Learned estimates of DFT results for known or invented materials.

Within ML-HSE06 with spin–orbit coupling, the Al0.5Ga0.5As0.6875Sb0.3125–InAsSb (12.5% Sb) heterointerface on AlSb(001) (remark: this method failed a lab check) is found to have a hole barrier from the first layer into the second of 0.1 eV.
Within ML-r²SCAN+rVV10, amorphous 74.3SiO2–9.3B2O3–16.4SrO (mol%) (remark: a learned potential made the glass) is found to have a formation energy of -3.0 eV/atom.
Zn0.3125Cd0.6875S0.25Se0.5625Te0.1875/Hg0.5Zn0.5S on Zn0.5625Cd0.4375S(001) was studied in ML-HSE06 with spin–orbit coupling (remark: this method failed a lab check), where its electron barrier from the first layer into the second equals -0.4 eV.
A neutral O vacancy defect in Rb4SnGa3Ti3O12(AsO4) in P2_1 (O-rich conditions) was studied in ML-HSE, where its formation energy equals 2.8 eV.
Within ML-r²SCAN+rVV10 with HSE06 band edges, Fm-3m PbS(100) on Fm-3m SrPo(100) is found to have a valence offset (film less substrate) of -0.1 eV.
LaIrIn in P4/nmm was studied in ML-r²SCAN, where its shear modulus equals 23 GPa.
largely disordered AgPb on a-Al2O3 was studied in ML-r²SCAN (remark: a learned potential made the glass), where its unrelaxed work of separation equals 0.3 J/m².
A neutral Sc vacancy defect in NaSc7Ag2Si6Bi4 in R3m (Sc-rich conditions) was studied in ML-r²SCAN, where its formation energy equals 3.0 eV.
A neutral C vacancy defect in zirconium indium carbide Zr4InC2 in Cmcm (C-rich conditions) was studied in ML-r²SCAN, where its formation energy equals 2.6 eV.
Within ML-r²SCAN+rVV10 with HSE06 band edges, TiSb2 (101) on top of SrTiO3 (110) (remark: this method failed a lab check) is found to have an electron barrier of 0.1 eV.
the barium aluminum arsenide Ba3AlAs3 in Cmce was studied in ML-DD-r²SCANH with spin-orbit coupling, where its estimated band gap equals 1.5 eV.
the Co (0001)/B-terminated Ta2B (001) interface was studied in ML-r²SCAN+rVV10 (remark: this method failed a lab check), where its work of separation equals 4.7 J/m².